Formula, Space group, Functional, Ionization potential [eV]
orthorhombic SrCu₂Se₂(111), Fddd, ML-r²SCAN+rVV10, 3.94
monoclinic Ca₂Zn(CO₃)₃(010), Cc, ML-r2SCAN meta-GGA, 6.33